Approximate values: calculated results with some random noise added.

Density functional theory with approximate PBE0 puts the binding energy of the complex (> 0 is attractive) for (Sn(Hf)-Sn(Hf))^-4 formed from Sn(Hf)^-2 + Sn(Hf)^-2 for a Sn atom occupying a Hf lattice site paired with a Sn atom occupying a Hf lattice site (SnHf–SnHf) in monoclinic HfO2 (P21/c) (remark: some electrons of Sn_Hf–Sn_Hf(-4) may be the host's own; the host may rearrange around Sn_Hf–Sn_Hf(-4)) at about -0.7 eV.
For diffusion of interstitial K in fluorite-type CaF2 (singly positive), the 3D migration barrier at the approximate DFT-r2SCAN level of theory is 2.3 eV.
With exchange and correlation described by approximate r2SCAN (VASP, relaxed), the segregation energy with respect to a bulk site for wide model 6 of the a-Ti0.50Si0.50/Si interface with As_Si in plane 4 (site 1, 4 Si in the first shell) is -0.37 eV.
Approximate r2SCAN+rVV10 with HSE06 band edges | an InSb(110)/GeS(001) heterostructure | valence band offset of InSb with respect to GeS | 0.67 eV
Estimated ΔG_seg at grain boundaries for Hg in Al at 500 K (approximate DFT-r2SCAN): about -0.5 eV.
The short answer is that the approximate r2SCAN (VASP, relaxed) segregation energy with respect to a bulk site for sample 3 of the contact of amorphous Ti0.50Si0.50 on silicon with Si replaced by Sn at plane 3, site 1 (4 Si neighbours) is 0.05 eV.
For a CuInS2(101)/cubic C(111) heterostructure, the valence band offset of CuInS2 with respect to C at the approximate r2SCAN+rVV10 with HSE06 band edges level of theory is about 1.23 eV.
Q: What is the approximate HSE06 + spin-orbit coupling valence band offset of AlAs with respect to Al0.375Ga0.625As0.1875P0.8125 for AlAs/Al0.375Ga0.625As0.1875P0.8125, coherently strained to (001)-oriented GaAs? A: -0.3 eV.
